Surrogate-model predictions for known or invented materials:

Mg2ZnGa5 [Pbam] by ML-DFT-r2SCAN → intraband plasma frequency 8.77 eV
Na₂SnCl₇ (sodium tin chloride) [No. 12] by ML-DFT-r2SCAN → estimated band-gap energy 1.84 eV
amorphous Si₀.₉Ba₀.₁O₀.₇₆N₀.₇₆ by ML-r2SCAN with HSE06's shift (remark: a learned potential made the glass; this method failed a lab check) → estimated Tauc gap 4.94 eV
I4/mcm Ta2Si(101) on Pmn21 Cu2HgSiS4(010) by ML-r2SCAN+rVV10 with HSE06 band edges (remark: this method failed a lab check) → electron injection barrier 0.76 eV
glassy SiMgTiON (21.8 at.% Si, 14.4 at.% Mg, 4.9 at.% Ti, 40.6 at.% O and 18.2 at.% N) by ML-DFT-r2SCAN (remark: a learned potential made the glass) → formation energy per atom -2.34 eV atom⁻¹
Pt₂Si₃ [No. 148], (0001) surface plane by ML-DFT-r2SCAN → surface energy per unit area 1.10 J m⁻²
interface between crystalline AlC and a-ZrO₂ by ML-DFT-r2SCAN (remark: a learned potential made the glass) → unrelaxed W_sep 3.33 J m⁻²
ScMg2Zn3 [P4/mmm] by ML-DFT-r2SCAN → intraband plasma frequency 5.60 eV
CdZnTe₂(110)–ZrNi₃ interface by ML-r2SCAN with HSE06 band edges (remark: this method failed a lab check) → electron injection barrier 0.39 eV
amorphous P₉Te₈₁Se₁₀ by ML-r2SCAN+rVV10 (remark: a learned potential made the glass) → E-modulus 19.0 GPa
La-Zn-Al compound LaZn₂Al₂ [No. 129], (103) surface plane by ML-DFT-r2SCAN → surface energy per unit area 1.24 J m⁻²
CePtGe (cerium platinum germanide) [No. 59], Ge–Pt antisite pair, charge: 0 by ML-DFT-r2SCAN → site-exchange energy for two neighboring atoms 1.25 eV
Y₅Ge₃ (yttrium germanide) [No. 193] by ML-DFT-r2SCAN → average linear thermal expansion coefficient at 300 K 10.4 ×10⁻⁶ K⁻¹
C₃₈H₂₂I₂Ir₂O₆Fe [No. 2] by ML-r2SCAN+rVV10 → effective mass of holes 20.7 m_0
4H-SiC(0001)–RuZn₃ interface by ML-r2SCAN with HSE06 band edges (remark: this method failed a lab check) → electron injection barrier 1.51 eV
AgGaGe2As4 [I-4] by ML-DFT-r2SCAN → E_form -0.09 eV atom⁻¹